Machine-learning estimates, not calculations

[surrogate HSE06] hexagonal La₂O₃ (#164), Cu–C complex (Cuᵢ–C_La) (remark: shallow levels aren't counted): (5-/4-) level relative to the valence band maximum = 5.02 eV
[ML-predicted HSE06] β-Ga₂O₃, Na–Mg complex (Na_Ga–Mg_Ga) (remark: shallow levels aren't counted): (2-/-) level relative to the valence band maximum = 1.65 eV
[estimated HSE06] GaInO₄Zn (#10), Zn–Lu complex (Zn_Ga–Lu_Zn), ordered arrangement of the alloy atoms (remark: shallow levels aren't counted): (0/+) level relative to the valence band maximum = 0.29 eV
[ML-estimated HSE06] monoclinic HfO₂, Cu–Cu complex (Cuᵢ–Cu_Hf) (remark: shallow levels aren't counted): (-/0) level relative to the valence band maximum = 2.66 eV
[ML-HSE06] ordered Hf₀.₅Zr₀.₅O₂ (#7), Fe–B complex (Feᵢ–B_Zr), ordered arrangement of the alloy atoms (remark: shallow levels aren't counted): (3-/2-) level relative to the valence band maximum = 5.27 eV
[ML-estimated HSE06] h-BN, vacancy–Y complex (Vac_N–Y_B) (remark: shallow levels aren't counted): (-/0) level relative to the valence band maximum = 4.09 eV
[ML-predicted HSE06] GaN, vacancy–Y complex (Vac_Ga–Y_Ga) (remark: shallow levels aren't counted): (0/+) level relative to the valence band maximum = 0.62 eV
[ML-estimated HSE06] AlN, H–Cl complex (Hᵢ–Clᵢ) (remark: shallow levels aren't counted): (0/2+) level relative to the valence band maximum = 2.32 eV